Machine-learning estimates, not calculations

formula, space group, case, theory, remark, result
GaAs, -, "interstitial C diffusion, charge state -2", ML-r²SCAN, -, migration barrier 1.05 eV
monoclinic HfO₂, "P2₁/c, no. 14", Be_Hf-I_O associate, surrogate HSE, -, binding energy (positive if they attract) (between neutral defects) 6.82 eV
h-BN, "P6₃/mmc, no. 194", Be_B-Y_B associate, ML-predicted HSE, -, binding energy (positive if they attract) (Be_B(0) + Y_B(+1) → Be_B–Y_B(+1)) 1.46 eV
InGaZnO₄, "P2/m, no. 10", "Ca_Ga-Oᵢ associate, alloy in an ordered configuration", ML-estimated HSE, -, binding energy (positive if they attract) (Ca_Ga(0) + O_i(+1) → Ca_Ga–O_i(+1)) 0.87 eV
zinc blende SiGe, -, "N_Si-Sb_Si associate, alloy in an ordered configuration", ML-estimated HSE, -, binding energy (positive if they attract) (N_Si(+1) + Sb_Si(+1) → N_Si–Sb_Si(+2)) -0.1 eV
Ir, -, interstitial F diffusion, ML-predicted r²SCAN, -, migration barrier 1.16 eV
GaN, -, Mg_Ga-Ni_Ga associate, estimated HSE, shallow levels aren't counted, transition level above valence band (-1/-2) 1.48 eV
Ge, -, "diffusion of the Cr_Ge-Vac_Ge complex, charge state +2", estimated r²SCAN, -, migration barrier 1.19 eV
m-ZrO₂, -, Ba_Zr-Nb_Zr associate, ML-HSE, -, binding energy (positive if they attract) (Ba_Zr(0) + Nb_Zr(+1) → Ba_Zr–Nb_Zr(+1)) 0.32 eV
Si, -, Bi_Si-Beᵢ associate, ML-estimated HSE, -, binding energy (positive if they attract) (Fermi level at the conduction band's bottom) 0.46 eV
Co, P63/mmc, "Ba migration by the vacancy mechanism, hcp, on Co's site, paired with a vacancy of Co", surrogate r²SCAN, -, migration barrier 1.54 eV
4H-SiC, -, In_C-La_Si associate, estimated HSE, -, binding energy (positive if they attract) (In_C(+1) + La_Si(+1) → In_C–La_Si(+2)) 2.08 eV
α-Al₂O₃, -, K_Al-Vac_O associate, estimated HSE, -, binding energy (positive if they attract) (Fermi level at the valence band's top) 1.5 eV
zinc blende ZnS, "F4̄3m, no. 216", In_Zn-Ti_Zn associate, surrogate HSE, shallow levels aren't counted, transition level above valence band (+1/0) 2.97 eV
2H-MoS₂, "P6₃/mmc, no. 194", Fe_Mo-Beᵢ associate, ML-HSE, shallow levels aren't counted, transition level above valence band (+2/+1) 0.9 eV
AlN, -, Ag_Al-Y_Al associate, ML-estimated HSE, shallow levels aren't counted, transition level above valence band (+1/0) 0.38 eV
tetragonal GeO₂, -, La_Ge-Vac_Ge associate, surrogate HSE, -, binding energy (positive if they attract) (La_Ge(-1) + v_Ge(-4) → La_Ge–v_Ge(-5)) -0.36 eV
2H-WS₂, -, In_W-Hᵢ associate, ML-estimated HSE, shallow levels aren't counted, transition level above valence band (0/-1) 0.04 eV
cuprite Cu₂O, "Pn3̄m, no. 224", "interstitial Mn diffusion, charge state 0", surrogate r²SCAN, -, migration barrier 0.52 eV
HfZrO₄, "Pc, no. 7", "Fe_Hf-Sb_Hf associate, alloy in an ordered configuration", ML-HSE, -, binding energy (positive if they attract) (Fe_Hf(0) + Sb_Hf(+1) → Fe_Hf–Sb_Hf(+1)) 0.13 eV
beta-Ga2O3, C2/m, Al on Ga's site next to Mo on Ga's site, ML-HSE, shallow levels aren't counted, transition level above valence band (+2/+1) 2.04 eV
alpha-quartz SiO₂, -, Be_Si-C_O associate, ML-predicted HSE, shallow levels aren't counted, transition level above valence band (-1/-2) 5.84 eV
cubic BAs, F-43m, Be on B's site next to Cu on B's site, surrogate HSE, -, binding energy (positive if they attract) (Fermi level at the conduction band's bottom) -0.88 eV
Sc2O3, Ia-3, "C migration by the vacancy mechanism, bixbyite, on O's site, paired with a vacancy of O, charge 0", ML-predicted HSE, -, migration barrier 2.35 eV
fluorite-type CaF₂, "Fm3̄m, no. 225", "diffusion of the As_F-Vac_F complex, charge state -1", ML-HSE, -, migration barrier 2.44 eV
wurtzite BeO, "P6₃mc, no. 186", "diffusion of the Ga_O-Vac_O complex, charge state -1", estimated r²SCAN, -, migration barrier 4.4 eV